Estimates from a network trained on simulations for real and hypothetical materials.

Calculations on monoclinic Ge2HfTe3 [C2/m, No. 12] with ML-r2SCAN+rVV10 shifted to the HSE06 gap yield a refractive index at long wavelengths of 4.7.

Calculations on monoclinic Ca6Te3Se2O [C2/m, No. 12] with ML-r2SCAN+rVV10 shifted to the HSE06 gap yield a refractive index at long wavelengths of 2.4.

With ML-r2SCAN shifted to the HSE06 gap, we obtain for rhombohedral Ba7C(BO3)6 [R-3, No. 148] a refractive index at long wavelengths of 1.7.

With ML-r2SCAN+rVV10 shifted to the HSE06 gap, we obtain for RaY2Se4 [Imm2] a refractive index at long wavelengths of 2.5.

Calculations on tetragonal CdSe2 [I4122, No. 98] with ML-r2SCAN+rVV10 shifted to the HSE06 gap yield a refractive index at long wavelengths of 2.9.

With ML-r2SCAN+rVV10 shifted to the HSE06 gap, we obtain for tetragonal Ga2Te5 (digallium pentatelluride) [P4/nnc, No. 126] a refractive index at long wavelengths of 3.7.

With ML-r2SCAN+rVV10 shifted to the HSE06 gap, we obtain for monoclinic H11C10SeS [C2, No. 5] a refractive index at long wavelengths of 1.9.

With ML-r2SCAN+rVV10 shifted to the HSE06 gap, we obtain for triclinic C17H12BrNO [P-1, No. 2] a refractive index at long wavelengths of 1.9.

With ML-r2SCAN+rVV10 shifted to the HSE06 gap, we obtain for monoclinic Al2P2Se6 [Pc, No. 7] a refractive index at long wavelengths of 2.6.

With ML-r2SCAN shifted to the HSE06 gap, we obtain for Y2TiSiO7 [P43212] a refractive index at long wavelengths of 1.9.

Calculations on tetragonal AgCdAlTe3 [I-42d, No. 122] with ML-r2SCAN shifted to the HSE06 gap yield a refractive index at long wavelengths of 2.7.

Calculations on RbBi(SO4)2 [R32] with ML-r2SCAN shifted to the HSE06 gap + SOC yield a refractive index at long wavelengths of 1.7.